Estimates from a network trained on simulations for real and hypothetical materials

With ML-r2SCAN+rVV10, we obtain for a (110)-oriented surface of CsKRbSbSe3 in C2/c a surface formation energy of 0.2 J m⁻². Calculations on Mg4Ta2O9 in C2/c with ML-r2SCAN yield a r2SCAN-BTE orientationally averaged lattice thermal conductivity at 300 K in the isotopically pure limit of 7 W m-1 K-1.